# Machine-learning estimates (not first-principles results)

formula	symmetry	theory	result
Ac2Cr7N9	R-3	ML-r2SCAN, quasi-harmonic to first order	r²SCAN orientation-averaged coefficient of linear thermal expansion at room temperature 6.6 ×10⁻⁶ K⁻¹
Zn3Ga2Au3	Cm	ML-DFT (r2SCAN)	orientation-averaged linear expansion coefficient α(300 K) 18.5 ×10⁻⁶ K⁻¹
C20H20Br4O8	P-1	ML-DFT (r2SCAN)	orientation-averaged linear expansion coefficient α(300 K) 23.2 ×10⁻⁶ K⁻¹
TiSi	P4/nmm	ML-r2SCAN, quasi-harmonic to first order	r²SCAN orientation-averaged coefficient of linear thermal expansion at room temperature 8.5 ×10⁻⁶ K⁻¹
FeCoNb	P3m1	ML-r2SCAN, quasi-harmonic to first order	r²SCAN orientation-averaged coefficient of linear thermal expansion at room temperature 8.6 ×10⁻⁶ K⁻¹
Co5Re2Mo3P5	Fmmm	ML-r2SCAN, quasi-harmonic to first order	r²SCAN orientation-averaged coefficient of linear thermal expansion at room temperature 7.5 ×10⁻⁶ K⁻¹
CaGe4O9	P321	ML-DFT (r2SCAN)	orientation-averaged linear expansion coefficient α(300 K) 6.1 ×10⁻⁶ K⁻¹
TiBe3SiNi2	Pm	ML-DFT (r2SCAN)	orientation-averaged linear expansion coefficient α(300 K) 9.7 ×10⁻⁶ K⁻¹